Compound & Theory & Remark & Electron barrier [eV] \\
\hline
ML phosphorene on a RhTe$_{2}$ electrode & ML-r2SCAN+rVV10 with HSE06 band edges & this method failed a lab check & 1.08 \\
ML HfSe$_{2}$ on a TiS$_{2}$ electrode & ML-r2SCAN+rVV10 with HSE06 band edges & this method failed a lab check & 1.03 \\
ML WS$_{2}$ on a Mg (10$\bar{1}$0) electrode & ML-r2SCAN+rVV10 with HSE06 band edges & this method failed a lab check & 0.39 \\
ML HfSe$_{2}$ on a Pd (110) electrode & ML-r2SCAN+rVV10 with HSE06 band edges & this method failed a lab check & 0.40 \\
ML Bi$_{2}$Se$_{3}$ on a Pd (111) electrode & ML-r2SCAN+rVV10 with HSE06 band edges & this method failed a lab check & -0.49 \\
ML SnS on an Al (100) electrode & ML-r2SCAN+rVV10 with HSE06 band edges & this method failed a lab check & 0.94 \\
ML GeS on an Au (111) electrode & ML-r2SCAN+rVV10 with HSE06 band edges & this method failed a lab check & 1.27 \\
ML BiOCl on a TiSe$_{2}$ electrode & ML-r2SCAN+rVV10 with HSE06 band edges & this method failed a lab check & 0.79 \\
ML HfS$_{2}$ on a Ni (100) electrode & ML-r2SCAN+rVV10 with HSE06 band edges & this method failed a lab check & 0.43 \\
ML SnS$_{2}$ on a graphite electrode & ML-r2SCAN+rVV10 with HSE06 band edges & this method failed a lab check & 0.25 \\
monolayer PbI2 on Nb(110) & ML-r2SCAN+rVV10 with HSE06 band edges & this method failed a lab check & 1.08 \\
ML ZrS$_{2}$ on a Cd (0001) electrode & ML-r2SCAN+rVV10 with HSE06 band edges & this method failed a lab check & 0.27 \\
ML GaSe on a Ru (0001) electrode & ML-r2SCAN+rVV10 with HSE06 band edges & this method failed a lab check & 0.90 \\
ML PdS$_{2}$ on a Bi (0001) electrode & ML-r2SCAN+rVV10 with HSE06 band edges & this method failed a lab check & 0.43 \\
monolayer MoTe2 on Au(111) & ML-r2SCAN+rVV10 with HSE06 band edges & this method failed a lab check & 0.62 \\
monolayer Bi2Te3 on Ag(100) & ML-r2SCAN+rVV10 with HSE06 band edges & this method failed a lab check & -0.81 \\